Estimates, from a fitted model

For each compound: ML-estimated band-gap energy [eV]; ML-estimated shear modulus μ [GPa]; ML-estimated Debye temperature [K]; ML-estimated thermal conductivity [W/(m K)]
EuErAgS₃, 2.0 30 240 1.2
NaTmP₂S₆, 2.7 17 240 1.1
B₃SbO₇, 5.0 49 520 6.6
AgInSCl2 (Cmcm), 2.5 12 180 0.60
KCd₄Ga₅S₁₂, 2.9 19 240 1.7
LiBiSe₂ (Fm-3m), 0.23 22 200 0.8
CuGa₀.₀₆In₀.₉₄Se₂, 1.0 22 230 4.1
SrBe₃V₂Cu₂O₁₁, 2.2 46 500 2.7